Estimated by a model fitted to DFT

ML-predicted r2SCAN run on fluorite CaF2, interstitial I in the -1 charge state finished: migration barrier = 1.03 eV
surrogate r2SCAN run on ZrO2 in P21/c, As interstitial in the +1 charge state, monoclinic finished: migration barrier = 2.73 eV
ML-predicted r2SCAN run on SiC in P63mc, I migration by the vacancy mechanism, 4H, on Si's site, paired with a vacancy of Si, charge -1 finished: long-range migration barrier = 4.81 eV
ML-estimated r2SCAN run on litharge-type SnO, Pt in interstitial configuration carrying total charge 0 finished: migration barrier = 0.94 eV